# Surrogate-model predictions

Calculations on the ZrO₂–Nb₃Y interface with ML-r2SCAN meta-GGA (remark: a learned potential made the glass) yield an unrelaxed work of adhesion of 3.82 J m⁻².